Machine-learning estimates, not calculations

[ML-estimated r2SCAN+rVV10] RbDyO2(0001) on top of ZnTe(110): ideal work of separation (W_sep) = 0.2 J m⁻²
[ML-estimated r2SCAN+rVV10] LiNbO2(0001) on top of B6P(0001): ideal work of separation (W_sep) = 0.9 J m⁻²
[ML-estimated r2SCAN+rVV10] MoC(11-20) on top of hexagonal Co(0001): ideal work of separation (W_sep) = 4.1 J m⁻²
[ML-estimated r2SCAN+rVV10] NbTe2(10-1) on top of SrO(100) (remark: this method failed a lab check: work of separation): ideal work of separation (W_sep) = 0.4 J m⁻²
[ML-estimated r2SCAN+rVV10] Pm-3n V3Ge(100) on Cmc21 Cs2S3(110) (remark: this method failed a lab check: work of separation): ideal work of separation (W_sep) = 1.1 J m⁻²
[ML-estimated r2SCAN+rVV10] Fm-3m NbN(100) on P2/c InNbO4(010) (remark: this method failed a lab check: work of separation): ideal work of separation (W_sep) = 1.7 J m⁻²
[ML-estimated r2SCAN+rVV10] Ti3InN(111) on top of InGaO3(0001) (remark: this method failed a lab check: work of separation): ideal work of separation (W_sep) = 3.5 J m⁻²
[ML-estimated r2SCAN+rVV10] WC(10-11) on top of SrAgP(10-12) (remark: this method failed a lab check: work of separation): ideal work of separation (W_sep) = 2.1 J m⁻²
[ML-estimated r2SCAN+rVV10] Fm-3m Co2MnSi(110) on Pm-3m BaMoO3(100): ideal work of separation (W_sep) = 2.1 J m⁻²
[ML-estimated r2SCAN+rVV10] MnAs(10-10) on top of Na2O(111) (remark: this method failed a lab check: work of separation): ideal work of separation (W_sep) = 0.5 J m⁻²
[ML-estimated r2SCAN+rVV10] Cmcm BaPd(010) on P213 OsSi(110) (remark: this method failed a lab check: work of separation): ideal work of separation (W_sep) = 2.1 J m⁻²
[ML-estimated r2SCAN+rVV10] YGe(001) on top of Sr2Ru3O10(100): ideal work of separation (W_sep) = 2.9 J m⁻²
[ML-estimated r2SCAN+rVV10] NbB(010) on top of V3B4(110): ideal work of separation (W_sep) = 4.6 J m⁻²
[ML-estimated r2SCAN+rVV10] ThRh3(110) on top of hexagonal C(0001): ideal work of separation (W_sep) = 1.2 J m⁻²
[ML-estimated r2SCAN+rVV10] ZrGe2(010) on top of BaI2(100) (remark: this method failed a lab check: work of separation): ideal work of separation (W_sep) = 0.4 J m⁻²
[ML-estimated r2SCAN+rVV10] CoPt(001) on top of YCuO2(11-22) (remark: this method failed a lab check: work of separation): ideal work of separation (W_sep) = 1.6 J m⁻²
[ML-estimated r2SCAN+rVV10] hexagonal Co(0001) on top of TiGe2(001): ideal work of separation (W_sep) = 3.8 J m⁻²
[ML-estimated r2SCAN+rVV10] Pa(110) on top of LuPd(111): ideal work of separation (W_sep) = 3.2 J m⁻²
[ML-estimated r2SCAN+rVV10] CuAl(001) on top of Gd2BiO2(001): ideal work of separation (W_sep) = 2.3 J m⁻²
[ML-estimated r2SCAN+rVV10] ZrRh3(111) on top of ZnSnF6(11-20) (remark: this method failed a lab check: work of separation): ideal work of separation (W_sep) = 1.4 J m⁻²
[ML-estimated r2SCAN+rVV10] HfH2(112) on top of TiNiSn(110) (remark: this method failed a lab check: work of separation): ideal work of separation (W_sep) = 2.5 J m⁻²
[ML-estimated r2SCAN+rVV10] R-3m CaCN2(01-12) on Immm Sr2PdO3(001): ideal work of separation (W_sep) = 0.8 J m⁻²
[ML-estimated r2SCAN+rVV10] cubic C(110) on top of RbI(110): ideal work of separation (W_sep) = 0.4 J m⁻²
[ML-estimated r2SCAN+rVV10] Nb4O5(201) on top of CoAl(111): ideal work of separation (W_sep) = 3.1 J m⁻²